Estimated by a model fitted to DFT

Within ML-predicted HSE06 hybrid DFT, a strontium–rhenium defect pair (Sr_Hf–Re_Hf) in polar orthorhombic HfO2 in Pca21, #29 is found to have a complex binding energy ((Re_Hf-Sr_Hf)′′′′′′ formed from Re_Hf′′′′ + Sr_Hf′′, positive = bound) of -0.95 eV.